- InCu$_{6}$ (space group P$\bar{3}$m1, No. 164), copper diffusion via vacancies, path: the easiest: ML-r2SCAN on a learned potential's paths migration barrier 0.5 eV
- NiFe2S4 (space group Fd-3m), S migration by the vacancy mechanism, path: the easiest: ML-r2SCAN on a learned potential's paths migration barrier 1.0 eV
- NbTaLi$_{2}$O$_{6}$ (space group R3, No. 146), migration of the lithium interstitial, ion charge: 1, path: the easiest: ML-HSE06 on a learned potential's paths migration barrier 0.7 eV
- W$_{4}$Zr$_{9}$S (space group P6$_{3}$/mmc, No. 194), migration of the sulfur interstitial, path: the easiest: ML-r2SCAN on a learned potential's paths migration barrier 2.3 eV